The tabulated ML-estimated bulk modulus of InClS is 29 GPa.
Under ambient conditions, Ta₄Ir₅ has an ML-estimated bulk modulus of 263 GPa.
Mg0.9Li0.1; ML-estimated bulk modulus; 36.0 gigapascals
Typical ML-estimated polycrystalline bulk modulus of tetragonal MoGeO₄ (I4₁/amd, no. 141): 291 gigapascals
KGdS₂O₆ is described by an ML-estimated bulk modulus of 53 GPa.
Inset: Na₃Li₂BiO₆; ML-estimated bulk modulus = 71 GPa.
Parameter used for RbLa₂Al₅O₁₁ — ML-estimated incompressibility: 107 GPa